Machine-learning estimates, not calculations

According to estimated r²SCAN+rVV10, the TiAl(101)/OsAs₂(010) interface (remark: this method failed a lab check: work of separation) has a work of separation of 2.88 J/m².

At the estimated r²SCAN+rVV10 level, R-3m Ba2NF(01-12) on I41/amd ScVO4(100) shows a work of separation of 0.6 J/m².